Surrogate-model predictions

compound & system & theory & remark & -2/-4 level relative to the VBM [eV] \\
\hline
baddeleyite-type HfO2 & substitutional Ni on the Hf site next to a single Ni atom replacing Hf & ML-HSE06 & shallow levels aren't counted & 2.27 \\